Estimates for ideal, clean interfaces

C15 YRh₂(110)/stannite silver zinc tin sulfide (001) interface
functional: ML-estimated r2SCAN+rVV10
remark: this method failed a lab check: work of separation
W_sep: 2.3 J/m²

P21/c Pt5Se4(001) on I4/m Hf5Te4(100)
functional: ML-estimated r2SCAN+rVV10
W_sep: 0.9 J/m²

cubic yttrium phosphide (100)/orthorhombic ruthenium diarsenide (010) interface
functional: ML-estimated r2SCAN+rVV10
remark: this method failed a lab check: work of separation
W_sep: 1 J/m²

cubic HfRu(111)/cubic TiW(111) [bcc (111)] interface
functional: ML-estimated r2SCAN+rVV10
W_sep: 6.9 J/m²